Estimates, from a fitted model

# ML-estimated forbidden gap [electronvolts]; ML-estimated room-temperature thermal conductivity [W/(m K)]; ML-estimated highest optical phonon frequency [cm⁻¹]; ML-estimated melting point [K]; ML-estimated polycrystalline Young's modulus [gigapascals]
Sr8.007Sn2.043Bi7.949S0.3Se23.7, 0.63 0.47 210 1203 53
monoclinic MgWS4 (P2/c), 1.63 2.3 470 1188 57
Ba3Sm2(PS4)4, 3.28 0.9 580 1276 43.8
Zn2Nb2Mg2O9, 4.03 2.7 790 1761 183
Mg0.98Cu0.02GeO3, 4.47 10 750 1861 266
CsYHgO3, 3.55 1.5 640 1418 69
CsTl0.85Na0.15F3, 3.53 0.75 460 870 35.1
InIO, 2.59 2.8 570 1173 44.2
Gd2NbFeO7, 2.37 1.9 800 2027 188
KErSiCa4, 0.86 0.8 240 988 26.2
CsPb2Br0.49Cl4.51, 4.25 0.31 230 761 22.0
Sr2CaS3, 4.27 5.9 270 2339 89
Cs3LiO10W, 3.75 0.9 930 866 29.0
Zn0.92Mg0.08Se, 2.76 5.9 280 1624 71
Sr2CoNa2(SeO)2, 1.94 1.5 520 1408 69
trigonal SiSbSe3 (P-31m), 1.12 1.2 540 901 37.8
Li2.94Na0.06As, 1.85 3.5 440 1299 71
EuIn2Te2Se2, 1.45 0.8 210 1145 38.9
B0.4Ga0.6N, 4.36 20 1100 1757 332
Rb3NdCrSBr7, 2.06 0.45 290 928 23.0
MnMgSb, 0.72 3.0 240 1234 64
Al2SnGeS6, 2.25 1.2 510 1072 44.0
GePbGa2S6, 2.50 1.0 440 1071 49.7
CsPb2Cl1.29Br3.71, 3.84 0.29 180 719 19.2